Machine-learning estimates, not calculations

According to ML-HSE06, the Cu-H pair (Cu_i–H_i) in monoclinic hafnia (space group #14) has a binding energy (positive if they attract) (Cu_i(+1) + H_i(+1) → Cu_i–H_i(+2)) of 0.02 eV.

According to estimated HSE06, Ga on Al's site next to Te on N's site in wurtzite AlN (space group P63mc) has a binding energy (positive if they attract) (Ga_Al(0) + Te_N(-1) → Ga_Al–Te_N(-1)) of 0.68 eV.

At the ML-predicted HSE06 level, Ta on Hf's site next to interstitial K in HfZrO4 (space group Pc) (an ordered alloy) shows a binding energy (positive if they attract) (between neutral defects) of 0.82 eV.

At the surrogate HSE06 level, the Be-vacancy pair (Be_La–V_La) in A-lanthana shows a binding energy (positive if they attract) (Be_La(0) + v_La(-1) → Be_La–v_La(-1)) of 0.83 eV.

At the ML-HSE06 level, C on O's site next to Cu on Zr's site in monoclinic ZrO2 (space group P21/c) shows a binding energy (positive if they attract) (C_O(+4) + Cu_Zr(-1) → C_O–Cu_Zr(+3)) of 4.83 eV.

According to estimated HSE06, the Be-P pair (Be_B–P_N) in h-boron nitride has a binding energy (positive if they attract) (Fermi level at the conduction band's bottom) of -0.24 eV.

At the ML-HSE06 level, the C-Mn pair (C_Ge–Mn_i) in zinc-blende SiGe (space group #216) (alloy in an ordered configuration) shows a binding energy (positive if they attract) (C_Ge(0) + Mn_i(+1) → C_Ge–Mn_i(+1)) of 0.29 eV.

According to ML-predicted HSE06, the Ag-vacancy pair (Ag_C–V_C) in 4H-silicon carbide has a binding energy (positive if they attract) (Ag_C(0) + v_C(+2) → Ag_C–v_C(+2)) of 2.64 eV.

According to estimated HSE06, Mg on O's site next to interstitial Be in MgO (space group Fm-3m) has a binding energy (positive if they attract) (Mg_O(-2) + Be_i(0) → Mg_O–Be_i(-2)) of 1.6 eV.

According to estimated HSE06, the O-Fe pair (O_S–Fe_i) in 2H-molybdenum disulphide (space group #194) has a binding energy (positive if they attract) (between neutral defects) of 0.17 eV.

According to ML-predicted HSE06, Be on La's site next to Fe on La's site in rhombohedral LaAlO3 (space group R-3c) has a binding energy (positive if they attract) (Be_La(-1) + Fe_La(-1) → Be_La–Fe_La(-2)) of 0.25 eV.

According to estimated HSE06, the Na-P pair (Na_Ca–P_F) in cubic calcium fluoride has a binding energy (positive if they attract) (Fermi level at the conduction band's bottom) of -0.7 eV.